Calculated results with some random noise added

1. rock-salt MgO, B on the Mg sublattice immediately neighbouring Li substituting for Mg: approximate HSE06 binding energy (Fermi level at the valence band's top) 0.79 eV
2. rhombohedral LaAlO3 in R-3c, complex of a Hf_Al substitution and a Sr_La substitution: approximate HSE06 binding energy with the Fermi level at the valence band's top -0.04 eV
3. monoclinic HfO2, single Zr atom replacing Hf paired with one Si atom in place of a host Hf atom at nearest-neighbour distance: approximate HSE06 (remark: some electrons of Si_Hf–Zr_Hf(-2) may be the host's own) location of ε(-1/-2) above the valence band edge 5.41 eV
4. zinc-blende SiGe in F-43m, V_Ge vacancy paired with a missing Ge atom, an ordered alloy: approximate HSE06 (remark: v_Ge–v_Ge(+1) can rearrange into a lower defect; v_Ge–v_Ge(0) can rearrange into a lower defect; at or just beyond a band edge in HSE06) +1/0 level, VBM-referenced -0.12 eV
5. cubic Sc2O3 in Ia-3, Mg_Sc-Zr_Sc complex: approximate HSE06 binding energy with the Fermi level at mid-gap 0.18 eV
6. wurtzite AlN in P63mc, single Ca atom replacing Al as a nearest neighbour of the V_N defect: approximate HSE06 stabilization energy of the pair in Ca_Al(0) + v_N(+1) → Ca_Al–v_N(+1) 2.91 eV
7. silicon, Sn on the Si sublattice immediately neighbouring interstitial Si: approximate HSE06 binding energy (positive if they attract) (Fermi level at mid-gap) -0.23 eV
8. ZrO2 in P21/c, Cu migration by the interstitial mechanism, monoclinic, charge +2, unpaired electrons: 1: approximate r2SCAN kinetic barrier to long-range diffusion (in all three dimensions) 2.79 eV
9. wurtzite GaN, O_N–V_N pair with charge +2: approximate HSE06 (remark: The guest and the vacancy have formal charges of one sign, so they may repel, and be kept together only by the definition) kinetic barrier to long-range diffusion (within the (0 0 1) plane) 3.71 eV
10. HfZrO4 in Pc, C in place of one O atom paired with a vacancy on the O site, an ordered alloy: approximate HSE06 energy lowering upon pairing, C_O(0) + v_O(+2) → C_O–v_O(+2) 0.95 eV
11. wurtzite ZnO, S on O's site next to a vacancy of O: approximate HSE06 transition level above valence band (+2/0) 1.41 eV
12. alpha-quartz SiO2 in P3221, first-neighbour pair formed by one O atom in an interstitial position and Hf substituting for Si: approximate HSE06 (remark: Hf_Si–O_i(+1) is lower with its parts further apart) energy released by the reaction Hf_Si(0) + O_i(+1) → Hf_Si–O_i(+1) 0.61 eV
13. cubic BAs in F-43m, Si-on-B substitution and Si occupying one As site side by side: approximate HSE06 Fermi-level-dependent binding energy at the valence band's top 0.65 eV
14. bixbyite In2O3, N on the O sublattice and Mg substituting for In side by side: approximate HSE06 +2/+1 ionization level above the VBM 2.61 eV
15. 4H-SiC, C_i-F_i complex: approximate HSE06 (remark: the host may rearrange around C_i–F_i(0)) binding energy with pair and constituents neutral 2.84 eV
16. α-Al2O3, F on O's site next to interstitial O: approximate HSE06 (remark: the host may rearrange around F_O–O_i(+2); the host may rearrange around F_O–O_i(+1)) thermodynamic +2/+1 level above the valence band 0.84 eV
17. β-Ga2O3, nearest-neighbour configuration of C substituting for O and F occupying one O site: approximate HSE06 stabilization energy of the pair in C_O(-2) + F_O(+1) → C_O–F_O(-1) 1.64 eV
18. tetragonal SrTiO3, Fe_Ti-V_O complex: approximate HSE06 (remark: sensitive to the host's soft mode; the perfect host can distort, which the reference lacks) +2/+1 thermodynamic level (from VBM) 1.45 eV
19. diamond-cubic Ge in Fd-3m, As_Ge-F_i complex: approximate HSE06 binding energy for all-neutral constituents 0.74 eV
20. cubic diamond (C), complex of S in place of one C atom and S substituting for C: approximate HSE06 binding energy with pair and constituents neutral 1.95 eV
21. zinc-blende InP, Cd on In's site next to Cd on In's site: approximate HSE06 (remark: the host may rearrange around Cd_In–Cd_In(+1)) stabilization energy of the pair in Cd_In(-1) + Cd_In(-1) + 3 h⁺ → Cd_In–Cd_In(+1) 0.3 eV
22. bixbyite Y2O3, Hf on Y's site next to Zr on Y's site: approximate HSE06 pair binding energy for a Fermi level at the host's own trapped hole's level -0.3 eV
23. h-BN in P63/mmc, vacancy on the N site beside Be at a B site: approximate HSE06 ε(0/-1) − E_V 4.38 eV
24. crystalline InGaZnO4, with Ga and Zn ordered in rows, nearest-neighbour pair of the Sn-on-Ga substitution and one O atom in an interstitial position: approximate HSE06 (remark: Sn_Ga–O_i(+1) is lower with its parts further apart) defect-pair binding energy for Sn_Ga(+1) + O_i(0) → Sn_Ga–O_i(+1) -0.1 eV